Neural-network predictions for known or invented materials

At the ML-r²SCAN+rVV10 level, triclinic Cd$_{2}$NbAsBr$_{6}$ (P-1) shows an average electron effective mass of 1.6 m₀.
At the ML-DFT-HSE06 level, orthorhombic As$_{2}$IrO$_{6}$(010) surface (P2$_{1}$2$_{1}$2$_{1}$) (from the bulk band edges) shows a VBM depth below vacuum of 7.6 eV.
At the ML-r²SCAN+rVV10 level, monoclinic RhIrBa$_{5}$SeBr$_{6}$ (P2) shows an average electron effective mass of 2.3 m₀.
At the ML-r²SCAN+rVV10 level, triclinic AgGd$_{2}$RbS$_{4}$ (P-1) shows a G-modulus of 27 GPa.